Estimated by a model fitted to DFT

Task: estimate the ML-estimated HSE06 result for Ca on B's site next to N on As's site in cubic BAs (F-43m).
Answer: pair binding energy for neutral pair from neutral constituents (energy cost of separating the pair) 1.73 eV

Task: estimate the estimated HSE06 result for C_Si–Sn_Si in β-silicon nitride.
Answer: pair binding energy for C_Si^• + Sn_Si^× ⇌ (C_Si–Sn_Si)^• (energy cost of separating the pair) 0.6 eV

Task: estimate the ML-estimated HSE06 result for Sc_Zn–C_i in wurtzite zinc oxide (P6_3mc).
Answer: pair binding energy for Sc_Zn^• + C_i^•• ⇌ (Sc_Zn–C_i)^••• (energy cost of separating the pair) -1.09 eV

Task: estimate the ML-estimated HSE06 result for Sr on Ga's site next to Ti on Ga's site in zinc-blende GaP (F-43m) (remark: shallow levels aren't counted).
Answer: trap level Et − Ev (-1/0) 1.44 eV

Task: estimate the surrogate HSE06 result for W on Hf's site next to W on Hf's site in monoclinic HfO2 (P21/c) (remark: shallow levels aren't counted).
Answer: trap level Et − Ev (-2/-1) 5.05 eV

Task: estimate the surrogate HSE06 result for Ge_Zn–Zr_Zn in zinc-blende ZnS (F-43m) (remark: shallow levels aren't counted).
Answer: trap level Et − Ev (+2/+4) 0.78 eV

Task: estimate the ML-predicted HSE06 result for Ca_Al–Co_i in alpha-alumina (R-3c).
Answer: pair binding energy for neutral pair from neutral constituents (energy cost of separating the pair) 6.45 eV

Task: estimate the ML-HSE06 result for Sr on Hf's site next to Ta on Hf's site in HfSiO4 (I41/amd).
Answer: pair binding energy for neutral pair from neutral constituents (energy cost of separating the pair) 4.31 eV

Q: What does surrogate HSE06 give for Fe_Zr–Sb_Zr in zircon-type ZrSiO4?
A: The pair binding energy for Fermi energy at mid-gap (energy cost of separating the pair) is 0.29 eV.

Q: What does surrogate HSE06 give for interstitial Ti diffusion in InGaZnO4 (IGZO) (P2/m) (ordered crystalline, charge state +2)?
A: The migration barrier is 1.13 eV.

Q: What does surrogate HSE06 give for Fe_Ge–Ga_Ge in rutile germanium dioxide?
A: The pair binding energy for neutral pair from neutral constituents (energy cost of separating the pair) is 1.06 eV.

Q: What does ML-predicted HSE06 give for N on O's site next to Sn on Ga's site in β-Ga2O3 (C2/m)?
A: The pair binding energy for N_O^• + Sn_Ga^• ⇌ (N_O–Sn_Ga)^•• (energy cost of separating the pair) is -0.52 eV.